Task: estimate the ML-r2SCAN+rVV10 with HSE06 band edges result for the ZnAs$_2$(100) (P2$_1$/c)/ZnSiAs$_2$(100) (I-42d) heterointerface.
Answer: valence offset (film less substrate) 0.19 eV